{"formula": "a-Te0.6Y0.4OxNy (N/(N+O) = 0.37)", "xc": "ML-hybrid DFT (HSE06)", "remark": "a learned potential made the glass", "estimated bandgap with tail states [eV]": 2.87}
{"formula": "Bi4Ti3O12 (bismuth titanate)", "sg": "Pc", "case": "Nb at the Ti position", "xc": "ML-hybrid DFT (HSE06)", "remark": "further charges may be stable", "(0/+) thermodynamic transition level above the valence band edge [eV]": 3.26}
{"formula": "spinel ZnCr2O4(100) deposited on orthorhombic FeP2(001)", "xc": "ML-r2SCAN+rVV10", "remark": "this method failed a lab check", "work of interfacial separation [J/m^2]": 2.45}
{"formula": "SeCoTe2", "sg": "C2/m", "xc": "ML-r2SCAN+rVV10", "ΔHf [eV atom⁻¹]": -0.10}
{"formula": "Cs2NaAlF6", "sg": "Fm-3m", "case": "for T = 300 K", "xc": "ML-DFT (r2SCAN)", "isotope-pure lattice thermal conductivity (LTC) [W m-1 K-1]": 2.13}
{"formula": "a-SnO2-Ga2O3-ZnO (13.6 mol% Ga2O3 and 13.6 mol% ZnO, balance SnO2)", "xc": "ML-r2SCAN+rVV10", "remark": "a learned potential made the glass", "energy of formation [eV atom⁻¹]": -1.78}
{"formula": "Au5Al", "sg": "C2/m", "xc": "ML-DFT (r2SCAN)", "ħω_p [eV]": 7.25}
{"formula": "B13Co79Zr8 amorphous alloy", "xc": "ML-DFT (r2SCAN)", "remark": "a learned potential made the glass", "mass density ρm [g cm⁻³]": 8.31}